ML-r²SCAN+rVV10 gives 1L-HfSe2 supported on Tl (10-10) an ideal work of separation (unrelaxed) of 0.48 J/m².